About these data: all values are estimated by a machine-learned model of the named method and are neither calculated nor measured. Some random noise has been added.

Density functional theory with ML-r2SCAN+rVV10 puts the relaxed separation work for an interface holding 1.3e15 boron atoms per square centimetre between Sn(100) and NbN(001) (remark: this method has passed no lab check, and failed one on pairs that react) at 1.9 J/m^2.
ML-hybrid DFT (HSE06) | a pair made of interstitial vanadium and substitutional P on the Zn site in ZnTe | complex binding energy (neutral defects, positive if bound) | 2.8 eV
For Al(001) on LaScO3(100) with a sheet density of 4.4e14 phosphorus atoms per cm² where the two meet (remark: this method failed a lab check: a work of adhesion's change between two substrates), the impurity-modified work of separation expected from ML-r2SCAN+rVV10 is 1.4 J/m^2.
The ML-hybrid DFT (HSE06) prediction for the pair stabilization energy (energy saved by combining two neutral defects into a neutral complex) of a single tantalum adatom as a nearest neighbour of bismuth at a site normally held by W in 1L-WSe2 is about 2.5 eV.
When Mo on Si(001) with the niobium interstitial at the interface (remark: an idealized interface) is treated with ML-DFT (r2SCAN), the best-site segregation energy is -2.1 eV.
If you need the relaxed work of adhesion for the Ag(001)/corundum-structured In2O3(0001) stack with an amount of magnesium equivalent to 0.80 ML between the layers (remark: not checked against measurements), ML-DFT (r2SCAN) gives 1.3 J/m^2.
